# ML estimates for possibly hypothetical materials

amorphous N78Sc13Zr9 oxynitride with 38% N / ML-r2SCAN+rVV10 (remark: a learned potential made the glass) / E 50.8 GPa
Nb2BeSi in #11 / ML-r²SCAN / modulus of rigidity 136 GPa